Learned estimates of DFT results for real and hypothetical materials

formula & symmetry & method & CIE L* \\
\hline
SiAg$_4$Zn$_5$ & P4/mmm & ML-r2SCAN & 88.0 \\
HfNi$_2$Cu & Fm$\bar{3}$m & ML-r2SCAN & 75.9 \\
CaMgCu12Au12 & I4/mmm & ML-r2SCAN & 83.8 \\
CCu$_2$Zn & P4/mmm & ML-r2SCAN & 74.9 \\
Nb$_5$Ge$_3$Ru$_{15}$Rh & P4/mmm & ML-r2SCAN & 82.6 \\
BaCa2P7Pt2 & R-3m & ML-r2SCAN & 66.2 \\
Nb$_5$Ir$_3$ & P2/m & ML-r2SCAN & 82.0 \\
Nb$_4$SnP & P4/mcc & ML-r2SCAN & 79.3 \\